Neural-network predictions for possibly hypothetical materials (not calculations):

compound; symmetry; theory; minimum unscreened plasma energy over polarizations [eV]
BaAuAl2; Cmcm; ML-DFT (r2SCAN); 3.20